Machine-learning estimates, not calculations

When a C_N-Cd_Al pair in aluminium nitride is calculated with ML-predicted HSE06 (remark: shallow levels aren't counted), the (-1/-2) double acceptor level above the valence band is 3.02 eV.
When a Be_In-Cl_P pair in indium(III) phosphide is calculated with surrogate HSE06, the binding energy Eb (energy released on pairing) for Be_In[-1] + Cl_P[+1] -> (Be_In-Cl_P)[0] is 0.72 eV.